{"formula": "Ag8WBi2", "sg": "C2/m", "xc": "ML-r2SCAN", "Fermi velocity vF (rms) [×10⁵ m/s]": 5.31}
{"formula": "MgNi2Zn5", "sg": "Immm, orthorhombic", "xc": "ML-r2SCAN", "Fermi velocity vF (rms) [×10⁵ m/s]": 7.22}